ML estimates for known or invented materials (not calculations).

Crystal  Symmetry  Method  Absorption of a small sphere in water (400 to 700 nm) [μm²/μm³]
LuCu3Mn4O12  Im-3  ML-r2SCAN+U  8.1
tetragonal Be4AuPt3La2  P-4m2, No. 115  ML-r2SCAN  24
monoclinic SnFeTeS  Cm, No. 8  ML-r2SCAN+rVV10  14
tetragonal CrCo2Zr3  P4/mmm, No. 123  ML-r2SCAN  12
triclinic InPtSi  P-1, No. 2  ML-r2SCAN  15
tetragonal Ga2AsO6  P4_2/mnm, No. 136  ML-r2SCAN  4.0
trigonal P2Te  P-3m1, No. 164  ML-r2SCAN+rVV10  9
tetragonal Ba2GeBi5  I4mm, No. 107  ML-r2SCAN+rVV10  17
trigonal SnGaPd4In2  P-3m1, No. 164  ML-r2SCAN  21
Ca2Sn3Bi3  Pmmm  ML-r2SCAN+rVV10  12
MgSc3Al16GaGe3  Cmcm  ML-r2SCAN  7.9
Y2Sc5Zn4Ga3Si4  P-4m2  ML-r2SCAN  14